the junction between β-(AlxGa1−x)2O3 (x = 0.375) and β-Al1.25In0.25Ga0.5O3 (substrate: β-Ga2O3(001)) was studied in an ML model of a dielectric-dependent hybrid+SOC (remark: this method failed a lab check), where its valence band lineup (β-Al0.75Ga1.25O3 measured from β-Al1.25In0.25Ga0.5O3) equals 0.16 eV. Within an ML model of a dielectric-dependent hybrid+SOC, Ba0.5Sr0.5HfO3/NaSbO3 on PrScO3(001) (remark: this method failed a lab check) is found to have a valence band lineup (Ba0.5Sr0.5HfO3 measured from NaSbO3) of 0.09 eV. the junction between Ba0.5Sr0.5Sn0.25Ge0.75O3 and Ba0.5Sr0.5Sn0.5Ti0.5O3 (substrate: SrTiO3(001)) was studied in an ML model of a dielectric-dependent hybrid+SOC (remark: this method failed a lab check), where its valence band lineup (Ba0.5Sr0.5Sn0.25Ge0.75O3 measured from Ba0.5Sr0.5Sn0.5Ti0.5O3) equals 0.31 eV. Within an ML model of a dielectric-dependent hybrid+SOC, the junction between SrxPb1−xZrO3 (x = 0.5) and CaHfO3 (substrate: Ca0.5Pb0.5HfO3(001)) (remark: this method failed a lab check) is found to have a valence band lineup (Sr0.5Pb0.5ZrO3 measured from CaHfO3) of 1.25 eV. Within an ML model of a dielectric-dependent hybrid+SOC, the junction between LaxY1−xGaO3 (x = 0.5) and BaSnxGe1−xO3 (x = 0.5) (substrate: Ba0.5Ca0.5Hf0.75Ge0.25O3(001)) (remark: this method failed a lab check) is found to have a valence band lineup (La0.5Y0.5GaO3 measured from BaSn0.5Ge0.5O3) of 0.09 eV. Within an ML model of a dielectric-dependent hybrid+SOC, the junction between AgNbO3 and BaSnO3 (substrate: NdGaO3(001)) (remark: this method failed a lab check) is found to have a valence band lineup (AgNbO3 measured from BaSnO3) of 1.51 eV. the junction between PbTiO3 and SrSnxTi1−xO3 (x = 0.25) (substrate: SrZr0.5Sn0.5O3(001)) was studied in an ML model of a dielectric-dependent hybrid+SOC (remark: this method failed a lab check), where its valence band lineup (PbTiO3 measured from SrSn0.25Ti0.75O3) equals 0.93 eV. Within an ML model of a dielectric-dependent hybrid+SOC, the junction between β-(AlxGa1−x)2O3 (x = 0.375) and β-(AlxGa1−x)2O3 (x = 0.75) (substrate: β-In0.5Ga1.5O3(010)) (remark: this method failed a lab check) is found to have a valence band lineup (β-Al0.75Ga1.25O3 measured from β-Al1.5Ga0.5O3) of 0.19 eV. the junction between YxBi1−xScO3 (x = 0.5) and PbZrxTi1−xO3 (x = 0.5) (substrate: SrTiO3(001)) was studied in an ML model of a dielectric-dependent hybrid+SOC (remark: this method failed a lab check), where its valence band lineup (Y0.5Bi0.5ScO3 measured from PbZr0.5Ti0.5O3) equals 0.08 eV. Within an ML model of a dielectric-dependent hybrid+SOC, the junction between SrZrO3 and KNbO3 (substrate: SrSnO3(001)) (remark: this method failed a lab check) is found to have a valence band lineup (SrZrO3 measured from KNbO3) of -0.62 eV. PbHfO3/BaZr0.5Sn0.5O3 on LaYO3(001) was studied in an ML model of a dielectric-dependent hybrid+SOC (remark: this method failed a lab check), where its valence band lineup (PbHfO3 measured from BaZr0.5Sn0.5O3) equals 1.07 eV. Within an ML model of a dielectric-dependent hybrid+SOC, Ba0.5Sr0.5TiO3/KTaO3 on SrZrO3(001) (remark: this method failed a lab check) is found to have a valence band lineup (Ba0.5Sr0.5TiO3 measured from KTaO3) of 0.34 eV.